Machine-learning estimates, not calculations

According to ML-predicted HSE, a vacancy of Si next to interstitial Fe in beta-Si3N4 (P63/m) (remark: shallow levels aren't counted) has a (−/2−) defect level above the top of the valence band of 2.45 eV.

According to ML-HSE, interstitial K next to interstitial Na in alpha-quartz SiO2 (P3221) (remark: shallow levels aren't counted) has a (2+/0) defect level above the top of the valence band of 5.13 eV.

According to ML-estimated HSE, Be on Hf's site next to Ta on Hf's site in HfO2 (Pca21) (remark: shallow levels aren't counted) has a (+/0) defect level above the top of the valence band of 1.26 eV.

According to surrogate HSE, the manganese-vacancy pair (Mn_Al–V_Al) in AlN (remark: shallow levels aren't counted) has a (−/2−) defect level above the top of the valence band of 2.49 eV.